| Compound | Functional | Remark | Electron barrier [eV] |
|---|---|---|---|
| a-Ba$_{0.5}$Zn$_{0.5}$O$_{0.73}$N$_{0.18}$–4H-SiC interface | ML-r2SCAN with hybrid band edges | a learned potential made the glass; this method failed a lab check | -0.84 |
| a-Nd$_{0.6}$Ti$_{0.4}$O$_{1.7}$–GaP interface | ML-r2SCAN with hybrid band edges | a learned potential made the glass; this method failed a lab check; 4f levels left out | 1.04 |